Machine-learning estimates for materials that may not exist (not calculations).

Formula; Space group; System; Method; Result
TbAg2Si2; I4/mmm; (101) surface; ML-RPBE; H adsorption energy (RPBE) -0.23 eV
Li3Cu; P4212; (001) surface; ML-BEEF-vdW, on RPBE's structures; S adsorption energy (BEEF-vdW) -2.98 eV
triclinic ThZr2O6; P-1; (1 0 0) facet; ML-RPBE; O adsorption energy (RPBE) 2.95 eV
hexagonal BaLa5In3; P6_3/mcm; (10-11) facet; ML-r²SCAN; energy of carbon adsorption with the regularized-restored SCAN (r²SCAN) functional 1.58 eV
NdRu2GeO; Cmcm; (112) surface; ML-RPBE; H adsorption energy (RPBE) -0.77 eV
hexagonal Ti4SiN3; P6_3/mmc; (10-10) facet; ML-RPBE; adsorption energy of OH calculated with the RPBE functional -1.20 eV
Sr2TaTi3Zn8O24; Pm; (010) surface; an ML model of the study of adsorption in HSE06 (starting from r²SCAN's structures); adsorption energy E_ads of OH calculated with the HSE06 hybrid functional 0.91 eV
rhombohedral Li4CaP2; R-3m; (0001) facet; an ML model of the study of adsorption in HSE06+D4 (starting from r²SCAN's structures); adsorption energy of sulfur from HSE06 with the D4 dispersion correction -0.54 eV
orthorhombic Pt5Hg2AlSi7; Pca2_1; (0 1 0) facet; ML-RPBE; N adsorption energy (RPBE) 1.33 eV
orthorhombic RuPtSn2; Pmma; (0 0 1) facet; an ML model of the study of adsorption in HSE06+D4 (starting from r²SCAN's structures); adsorption energy of sulfur from HSE06 with the D4 dispersion correction -0.80 eV
hexagonal AgB3O5; P-62c; (0001) facet; an ML model of the study of adsorption in HSE06+D4 (starting from r²SCAN's structures); energy of adsorption of OH from the D4-corrected HSE06 hybrid functional 1.77 eV
triclinic NaMn2YTe2O12; P-1; (1 1 1) facet; ML-RPBE; S adsorption energy (RPBE) 0.29 eV